## HfC/AlGaSb2(001) Schottky contact
ML-r²SCAN results
γ_int: 1.21 J m-2